Machine-learning estimates, not calculations

monoclinic HfO2, interstitial Cu atom adjacent to interstitial Mn by ML-predicted HSE06 -> binding energy (positive if they attract) (Cu_i(+1) + Mn_i(+1) → Cu_i–Mn_i(+2)) 0.28 eV
InGaZnO4 (space group P2/m), Fe at an interstitial site and the Al_Zn substitutional defect on neighbouring sites, an ordered alloy by surrogate HSE06 -> binding energy (Fermi level at the valence band's top) -1.37 eV